# Values estimated by a neural network for known or invented materials (not calculations)

According to ML-r²SCAN+rVV10, Pt and Th on each other's sites in ThPtHg (P-6m2) (charge: 0) has a ΔE for site exchange of a nearby atom pair of 4.0 eV.
At the ML-r²SCAN+rVV10 level, the bismuth–sulfur anti-site defect pair in KBiSnS3 (P21/m, #11) (charge: 0) shows a ΔE for site exchange of a nearby atom pair of 2.1 eV.
According to ML-r2SCAN, the gadolinium–cesium anti-site defect pair in CsGdZnTe3 (Cmcm, #63) (charge: 0) has a ΔE for site exchange of a nearby atom pair of 2.7 eV.
At the ML-r2SCAN level, the yttrium–sulfur anti-site defect pair in Y6Te2S (P21/c, #14) (charge: 0) shows a ΔE for site exchange of a nearby atom pair of 3.6 eV.
At the ML-r2SCAN level, Cu and Ca on each other's sites in SrCaCuWO6 (P-1) (charge: 0) shows a ΔE for site exchange of a nearby atom pair of 1.6 eV.
According to ML-r2SCAN, As and Zr on each other's sites in Zr2As (I4/mmm) (charge: 0) has a ΔE for site exchange of a nearby atom pair of 4.1 eV.
According to ML-r²SCAN+U, the oxygen–molybdenum anti-site defect pair in V2B4Mo15O52 (P-1, #2) (charge: 0) has a ΔE for site exchange of a nearby atom pair of 6.2 eV.
According to ML-r2SCAN, Pt and Cu on each other's sites in MgAl3Cu2IrPt5 (Amm2) (charge: 0) has a ΔE for site exchange of a nearby atom pair of 0.4 eV.
According to ML-r2SCAN, the aluminum–gallium anti-site defect pair in ordered Ga0.75Al0.25N (P-43m, #215) (charge: 0) has a ΔE for site exchange of a nearby atom pair of 0.0 eV.
At the ML-r2SCAN level, the aluminum–cobalt anti-site defect pair in Co4Al5 (Cmmm, #65) (charge: 0) shows a ΔE for site exchange of a nearby atom pair of 1.7 eV.
According to ML-r2SCAN, the silicon–ruthenium anti-site defect pair in RuSi2 (P3m1, #156) (charge: 0) has a ΔE for site exchange of a nearby atom pair of 2.8 eV.
According to ML-r2SCAN, the germanium–titanium anti-site defect pair in TiGe3O8 (Immm, #71) (charge: 0) has a ΔE for site exchange of a nearby atom pair of -0.2 eV.